* monoclinic InTa2Te6 in C2/m, monoclinic: ML-r2SCAN+rVV10 width of the energy range where the principal components of Re ε differ in sign 0.00 eV
* Sr4YErPa2As4P4 in P1: ML-r2SCAN band strength A of the most intense IR absorption 1544 km/mol
* hexagonal In3Ir2Ti3 in P-62m, hexagonal: ML-r2SCAN imaginary dielectric function ε_2(633 nm) 25
* monoclinic TiCa3Cs4BrO18 in P21/c, monoclinic: ML-r2SCAN and PBEsol+U refractive index 1.8
* monoclinic GaZn2Ba2 in C2/m, monoclinic: ML-r2SCAN interband part of Im ε(ω) at a photon energy of 5 eV 4.1
* monoclinic Pd2Ca3Sr3Na4 in P2/m, monoclinic: ML-r2SCAN cohesive energy per atom 2.2 eV/atom
* rhombohedral Co4Fe17ZnHf21Se7 in R-3m, rhombohedral: ML-r2SCAN interband part of Im ε(ω) at a photon energy of 5 eV 10
* tetragonal BaHI(001)/cubic Bi2Sn2O7(110) heterointerface: ML-r2SCAN+rVV10 with HSE06 band edges E_c(film) - E_c(substrate) 1.2 eV
* tetragonal SnTeS in I-42m, tetragonal: ML-r2SCAN+rVV10 and r2SCAN highest figure of merit for piezoelectric energy harvesting 0.5 GPa
* rhombohedral BiGa2Pu2 in R-3m, rhombohedral: ML-r2SCAN speed of sound (longitudinal) 3.1 km/s
* orthorhombic PdHgGaSe2Cl2 in Pbam, orthorhombic: ML-r2SCAN vib. free energy (200 K) -6 meV/atom
* orthorhombic WVLiS4 in Pmma, orthorhombic: ML-r2SCAN+rVV10 and r2SCAN frequency of the strongest IR mode 326 1/cm
* monoclinic Rb2TlGe2Cl7 in C2/m, monoclinic: ML-r2SCAN+rVV10 electron effective mass for density of states calculations 1.0 m_0
* Sr2SiSnO6 in P21/c: ML-r2SCAN predicted smallest same-k valence-to-conduction gap with SOC 3.2 eV
* tetragonal MoSi2(001)/cubic AgCl(100): ML-r2SCAN+rVV10 with HSE06 band edges (remark: this method failed a lab check) hole Schottky barrier 1.5 eV
* triclinic MoScO3 in P-1, triclinic: ML-r2SCAN max. atomic moment 1.5 μB
* tetragonal VO5Sb in P4/n, tetragonal, Zn_i: ML-r2SCAN+rVV10 with HSE06 band edges (remark: further charges may be stable) charge-state transition level (+/0) under the CBM 0.8 eV
* tetragonal SrNa2P4O12 in P4/nbm, tetragonal: ML-r2SCAN energy separation to the next conduction band 1.0 eV
* triclinic YDy2Rb2Cs2Cl13 in P1, triclinic: ML-r2SCAN+rVV10 splitting of the top two valence bands 0.00 eV
* hexagonal S2C in P63mc, hexagonal: ML-r2SCANh cell volume per atom 23 Å3/atom
* Sb2Se in P21/m: ML-r2SCAN+rVV10 incompressibility K 22 GPa
* trigonal Ga2ZrYN in P-3m1, trigonal: ML-r2SCAN magnetic moment per atom 0.00 μ_B/atom
* YGa3O6 in P-1: ML-r2SCAN shifted to the HSE06 gap Abbe value 44
* monoclinic Ti3Sc4O12 in Pc, monoclinic, Sc_Ti, under the most favorable growth conditions for the defect: ML-r2SCAN with HSE06 band edges (remark: further charges may be stable) defect formation energy ΔH_D,q (q = -1, E_F = E_V) 2.5 eV
* orthorhombic Mg2NiSc in Cmcm, orthorhombic: ML-r2SCAN interband ε_2 averaged over 800–2500 nm 36
* SrLa2O4 in Pnma, at 300 K: ML-r2SCAN thermal-conductivity-weighted median phonon group velocity 2.3 km/s
* monoclinic AlFrSe2 in C2/c, monoclinic: ML-r2SCAN+rVV10 predicted E_g^dir 3.3 eV
* rhombohedral Fe2CrV3O12 in R-3c, rhombohedral: ML-r2SCAN+U energy separation to the next conduction band of the same spin 0.0 eV
* triclinic FeGa2Ta2MgO8 in P-1, triclinic: ML-r2SCAN maximum longitudinal phonon frequency at the Gamma point 804 1/cm
* Sr2ScGaO5 in Ima2: ML-r2SCAN largest thin-film piezoelectric coefficient e_31,f 0.8 C m⁻²
* orthorhombic GaAu3Co4 in Immm, orthorhombic: ML-r2SCAN interband part of Im ε(ω) at a photon energy of 0.5 eV 73
* rhombohedral Al16NiSc2 in R3m, rhombohedral: ML-r2SCAN reflectivity for light of wavelength 450 nm 70 %